Q: What does ML-HSE give for Sr2LaAgF8 (I4/mmm)?
A: The optical dielectric constant is 2.26.

Q: What does ML-r2SCAN with HSE06 band edges give for substitutional Li on the Mg site (Li_Mg) in Mg2NF (I41/amd) (under the most favorable growth conditions for the defect) (remark: further charges may be stable)?
A: The defect formation energy at mid-gap is 1.38 eV.

Task: estimate the ML-r2SCAN+rVV10 with HSE06 band edges result for V(110) on LaAlO3(10−14) (rhombohedral perovskite structure).
Answer: φ_Bn 1.05 eV

Task: estimate the ML-r²SCAN result for amorphous Si79Al14Sr7 oxynitride with 43% N (remark: a learned potential made the glass).
Answer: low-frequency dielectric constant 7.18

Q: What does ML-r²SCAN give for Pd in dilute solid solution in bcc Mo?
A: The solution energy E_sol (elemental solute reference) is 0.95 eV.

Q: What does ML-r²SCAN give for CaSc2Ag3 (P4/mmm)?
A: The E_f is -0.26 eV atom⁻¹.

Q: What does ML-r²SCAN give for a neutral O vacancy in Ga2IrO6 (Pnnm) (O-rich)?
A: The formation enthalpy is 1.90 eV.

Task: estimate the ML-r²SCAN result for V and Ge on each other's sites in V6Mo5Ge (Immm) (charge: 0).
Answer: site-exchange energy for two neighboring atoms 0.14 eV